Neither calculated nor measured, every value below is a machine-learned model's estimate of what the named method would find. Some random noise has been added.

[ML-predicted HSE06] The attachment energy (one extra neutral interstitial joining a neutral cluster, positive if bound) for the W interstitial held at the C4V complex in silicon is 2.6 eV.
In the ML-predicted HSE06 description of the defect in Ge (Fd-3m) made by adding one Ta atom in an interstitial position to the C2V complex, the trap binding energy (last interstitial only, all species neutral, positive if trapped) is 5.8 eV.
[ML-predicted HSE06] The interstitial detachment energy (cost of moving the added interstitial far from the cluster, all species neutral) for interstitial Cu bound to a monovacancy with one Be substituted in its first shell in Ge is 2.66 eV.
Modelling a complex of one vacancy and one N and one Te on adjoining lattice sites in Si (remark: all defects neutral) with ML-predicted HSE06, one finds that the total vacancy-dopant binding energy is about 6.0 eV.
Q: What is the ML-predicted HSE06 pair binding strength (energy by which the neutral pair lies below its separate neutral constituents) for Cu on the Si sublattice as a nearest neighbour of one Fe atom in an interstitial position in silicon? A: about 1.8 eV.
For the defect-pair binding energy of silicon with S on a host lattice site sitting right next to one W atom in place of a host Si atom (remark: all defects neutral), ML-predicted HSE06 yields 1.8 eV.
For reference, the ML-predicted HSE06 total vacancy-dopant binding energy for a dopant-vacancy complex of composition PIn2V in germanium (remark: all defects neutral) is 3.2 eV.
